Machine-learning estimates (not simulated directly)

Ca₂BeAl₂In₃Ni₆ (R3, rhombohedral) | ML-r²SCAN | enthalpy of formation: -0.31 eV/atom
Hf₂Si/Ga₂AsP (110) Schottky contact | ML-r2SCAN with HSE06 band edges (remark: this method failed a lab check) | n-type Schottky barrier: 0.89 eV
Bi₄As₂Se₃ (P-3m1, trigonal), interstitial Pd atom | an ML model of the study of a defect (r2SCAN+rVV10, against HSE06's band edges) (remark: further charges may be stable) | formation energy of the defect with the Fermi level at mid-gap, under growth conditions that favour it: 0.73 eV
Sb (R-3m), dilute W solute | ML-r2SCAN+rVV10 | E_sol relative to the pure solute element: 3.23 eV
NaCr4Ru(CO)20(C2HYF2)3(CY)F2 (P1) | ML-r2SCAN+rVV10 | enthalpy of formation: -1.42 eV/atom
Fm-3m Al(111) on Fm-3m SrTe(100), fit 2 | ML-r2SCAN+rVV10 with HSE06 band edges (remark: this method failed a lab check) | n-type Schottky barrier: 0.89 eV
CuAu₂Zn₆ intermetallic (C2/m, monoclinic) | ML-r2SCAN+rVV10, quasi-harmonic to first order | direction-averaged linear expansion coefficient α_L(300 K) computed with the r2SCAN functional: 18.9 ppm/K
KAc(SO₄)₂ (P-1, triclinic) | ML-HSE | estimated band gap: 7.93 eV